Estimates, from a fitted model

Each compound, then its ML-estimated a-axis lattice constant [Angstrom]
RbCl₀.₁₁Br₀.₈₉ (space group Fm3̄m) | 7.85
Mn3Zn0.68Cu0.32N0.95 (space group Pm-3m) | 4.107
CuMn₃Cl₇ (space group Pn3̄) | 7.86